In place of calculations or measurements, all entries below give a machine-learned model's estimate of what the named method would yield. Some random noise has been added.

When Se substituting for Si located at the Si(100)/a-Sn0.6Zn0.4O1.6 boundary (remark: an idealized interface; a learned potential made the glass) is treated with ML-estimated DFT (r2SCAN), the segregation energy (dopant energy at the best interface site minus that inside the semiconductor) is about -1.5 eV.
Turning to substitutional As sitting between the Ni film and the Si(100) surface (remark: an idealized interface), the ML-estimated DFT (r2SCAN) solute segregation energy (energy with the dopant at its preferred interface site less that with it in the semiconductor) amounts to -0.5 eV.
For As substituting for Si sitting between the a-Y2O3 film and the Si(100) surface (remark: an idealized interface; a learned potential made the glass), we find the ML-estimated DFT (r2SCAN) dopant segregation energy to be -0.50 eV.
At the ML-estimated DFT (r2SCAN) level, the interfacial segregation energy for one Au atom in an interstitial position at the HfSi/SiGe(110) interface (remark: an idealized interface) is -2.5 eV.
[ML-estimated DFT (r2SCAN)] The minimum segregation energy (interface minus semiconductor interior, at the most favourable site) for Be on the Si sublattice at the interface of Si(100) with an overlayer of YAs (rock salt) (remark: an idealized interface) is about -1.9 eV.
